Surrogate-model predictions

crystal & space group & system & method & result \\
\hline
monoclinic HfO2 & - & Be_Hf-Mo_Hf pair & estimated HSE06 & binding energy (positive if they attract) (Fermi level at the host's own trapped hole's level) -0.23 eV \\
3C-SiC & - & interstitial sodium beside boron replacing a silicon atom & surrogate HSE06 & pair binding energy for a Fermi level at the valence band's top 0.56 eV \\
ZrO2 & P21/c & diffusing Ru interstitials [0], monoclinic & ML-r2SCAN & hopping barrier for long-range diffusion 2.55 eV \\
wurtzite GaN & - & interstitial Cu atom in the +2 charge state & surrogate HSE06 & long-range migration barrier 0.94 eV \\